NdGa2(10-11) (P6/mmm)/BeSe(110) (F-43m) interface | ML-r2SCAN+rVV10 with HSE06 band edges (remark: this method failed a lab check; 4f levels left out) | n-type Schottky barrier height: 1.32 eV
Mn3Ga(112) (I4/mmm)/Cu2CdSiS4(010) (Pmn21) interface | ML-r2SCAN+rVV10 with HSE06 band edges (remark: this method failed a lab check) | n-type Schottky barrier height: 1.06 eV
LaNi2(111) (Fd-3m)/SrF2(111) (Fm-3m) interface | ML-r2SCAN+rVV10 with HSE06 band edges (remark: this method failed a lab check) | n-type Schottky barrier height: 1.73 eV
Pnma PtSi(011) on Ima2 Sr2In2O5(100) | ML-r2SCAN+rVV10 with HSE06 band edges (remark: this method failed a lab check) | n-type Schottky barrier height: 0.58 eV
Fm-3m Pt(111) on Ia-3 Y2O3(110) | ML-r2SCAN+rVV10 with HSE06 band edges (remark: this method failed a lab check) | n-type Schottky barrier height: 2.85 eV
Mn5Ge3(0001) (P63/mcm)/BAs(110) (F-43m) interface | ML-r2SCAN+rVV10 with HSE06 band edges (remark: this method failed a lab check) | n-type Schottky barrier height: 1.36 eV
RhTe(10-11) (P63/mmc)/AgCu2PS4(110) (Pmn21) interface | ML-r2SCAN+rVV10 with HSE06 band edges (remark: this method failed a lab check) | n-type Schottky barrier height: 1.61 eV
Zn(0001) (P63/mmc)/GaN(110) (F-43m) interface | ML-r2SCAN+rVV10 with HSE06 band edges (remark: this method failed a lab check) | n-type Schottky barrier height: 0.85 eV
Fm-3m Pb(100) on Fd-3m ZnGa2O4(110) | ML-r2SCAN+rVV10 with HSE06 band edges (remark: this method failed a lab check) | n-type Schottky barrier height: 0.64 eV
YSi2(103) (I41/amd)/MgTiO3(0001) (R-3) interface | ML-r2SCAN+rVV10 with HSE06 band edges (remark: this method failed a lab check) | n-type Schottky barrier height: 1.15 eV
ScSe(100) (Fm-3m)/Lu2O3(100) (Ia-3) interface | ML-r2SCAN+rVV10 with HSE06 band edges (remark: this method failed a lab check) | n-type Schottky barrier height: 1.22 eV
W(110) (Im-3m)/CuBSe2(101) (I-42d) interface | ML-r2SCAN+rVV10 with HSE06 band edges (remark: this method failed a lab check) | n-type Schottky barrier height: 1.63 eV
Pm-3m TbMg(110) on Fm-3m AgBr(100) | ML-r2SCAN+rVV10 with HSE06 band edges (remark: this method failed a lab check; 4f levels left out) | n-type Schottky barrier height: 0.13 eV
Pm-3m CoAl(110) on P213 FeSi(100) | ML-r2SCAN+rVV10 with HSE06 band edges (remark: this method failed a lab check) | n-type Schottky barrier height: 0.79 eV
LiGa(110) (Fd-3m)/4H SiC(10-10) interface | ML-r2SCAN+rVV10 with HSE06 band edges (remark: this method failed a lab check) | n-type Schottky barrier height: 1.71 eV
Pt(100) (Fm-3m)/PtS(112) (P42/mmc) interface | ML-r2SCAN+rVV10 with HSE06 band edges (remark: this method failed a lab check) | n-type Schottky barrier height: 0.80 eV